Estimates from a network trained on simulations (not simulated directly)

Calculations on Na_Sr in BaSr3F8 [Pm-3m] with ML-DD-RSH-CAM (remark: further charges may be stable) yield an acceptor level (0/-) below Ec of 6.90 eV.

Calculations on V_H in B4H5N9Zn [P2_1/c] with ML-r2SCAN+rVV10 with HSE06 band edges (remark: further charges may be stable) yield an acceptor level (0/-) below Ec of 3.11 eV.

With ML-HSE06, we obtain for Cr on Zn's site in Mg2CdZn2O5 [I-4m2] (remark: further charges may be stable) an acceptor level (0/-) below Ec of 0.01 eV.

With ML-r2SCAN with HSE06 band edges, we obtain for V_Ca in CaSB14 [Imma] (remark: further charges may be stable) an acceptor level (0/-) below Ec of 1.40 eV.

Calculations on Br_Se in MgSe3 [P-42_1m] with ML-r2SCAN+rVV10 with HSE06 band edges (remark: further charges may be stable) yield an acceptor level (0/-) below Ec of 0.74 eV.

With ML-HSE06, we obtain for V_Mo in La8Mo7O24 [P-1] (remark: further charges may be stable) an acceptor level (0/-) below Ec of 1.01 eV.

Calculations on C_P in ZnP4 [Cc] with ML-r2SCAN with HSE06 band edges (remark: further charges may be stable) yield an acceptor level (0/-) below Ec of 1.20 eV.

With ML-r2SCAN with HSE06 band edges, we obtain for F on Se's site in BaB2Se6 [Cmce] (remark: further charges may be stable) an acceptor level (0/-) below Ec of 1.89 eV.

Calculations on Al on Sn's site in Pr2SnSi2Se8 [Cc] with ML-HSE06 (remark: further charges may be stable; 4f levels left out) yield an acceptor level (0/-) below Ec of 0.75 eV.

Calculations on Ag vacancy in AgAlSe2 [I-42d] with ML-r2SCAN with HSE06 band edges (remark: further charges may be stable) yield an acceptor level (0/-) below Ec of 2.21 eV.

Calculations on Ge_P in BeIn2SnP4 [I-42m] with ML-HSE06 (remark: further charges may be stable) yield an acceptor level (0/-) below Ec of 1.16 eV.

With ML-HSE06, we obtain for V_O in CoTiO3 [P-1] (remark: further charges may be stable) an acceptor level (0/-) below Ec of 0.55 eV.